Estimated by a model fitted to DFT

Calculations on the Sc_Si substitutional defect immediately neighbouring one B atom in place of a host Si atom in α-quartz SiO2 with surrogate HSE06 (remark: shallow levels aren't counted) yield a thermodynamic 0/-1 level above the valence band of 1.93 eV.
Calculations on an extra Mn atom between lattice sites directly beside Zr at a site normally held by Hf in monoclinic HfO2 (space group P21/c) with ML-predicted HSE06 (remark: shallow levels aren't counted) yield an energy of the +1/0 transition above the valence band top of 3.41 eV.
With surrogate HSE06, we obtain for Cl replacing a C atom next to Cl replacing a C atom in 4H-SiC (remark: shallow levels aren't counted) a (0/-1) level measured from the valence band maximum of 3.05 eV.
Calculations on a complex of a Zr atom occupying an Al site and a Li interstitial in θ-Al2O3 with ML-predicted HSE06 (remark: shallow levels aren't counted) yield a transition level above valence band (0/-2) of 6.55 eV.
With surrogate HSE06, we obtain for the Zn_Si-Mn_i complex in diamond cubic Si (remark: shallow levels aren't counted) a transition level above valence band (+1/0) of 0.43 eV.
Calculations on the first-neighbour pair formed by one Lu atom in place of a host La atom and one S atom in place of a host O atom in rhombohedral LaAlO3 with estimated HSE06 (remark: shallow levels aren't counted) yield a transition level above valence band (+4/+2) of 1.14 eV.